Estimates, from a fitted model

For each compound: ML-estimated Debye temperature [K]; ML-estimated thermal conductivity λ [W/(m K)]; ML-estimated tensile modulus [GPa]; ML-estimated volume per atom [Å³]
Zr0.96Ti0.04O2 | 588 5.1 242 11.40
Al₀.₉Ga₅Co₆O₀.₁ [Cmmm, No. 65] | 452 44.7 206 11.90
Ta4.71Nb0.06Te4 | 192 2.94 74 23.2
TeReAl | 234 8.0 103 21.1
SrNi₂Al₉ | 436 46.4 126 17.80
Ta₀.₉₆Zr₀.₀₄ | 261 38.8 179 18.29
CaGe3Ir | 250 16.8 87 19.16
Ti₀.₉₁Te₁.₉₈S₀.₀₂ [Pa3̄, No. 205] | 201 4.39 54 26.5
SmCoB₂ | 497 8.4 231 12.39
CsZnF₃ | 272 2.01 58 17.15
PrO₃As | 363 2.23 118 14.06
Li2Ni3P | 419 37.7 144 11.61
L21 FeNi₂Sn | 272 32.5 109 13.25
Pr₂Au₃B | 184 11.6 79 20.4
BaLu [Pm3̄m, No. 221] | 129 13.7 27.6 43.0
BaBiPt | 154 6.2 58 30.1
Sm(InO₂)₃ | 403 5.8 165 13.47
DyPd₂O | 260 23.5 135 15.18
Ta₀.₉₇Zr₀.₀₃ | 258 43.5 179 18.22
W₀.₉₇Mo₀.₀₃O₃ [P6/mmm, No. 191] | 430 8.7 245 14.54
Si2BiAu2 | 191 18.9 81 20.3
Ti₅AlGe₂ | 467 7.4 197 16.34
C₈H₇O | 292 3.90 12.5 9.45
Mn3RhGa | 395 11.1 180 14.08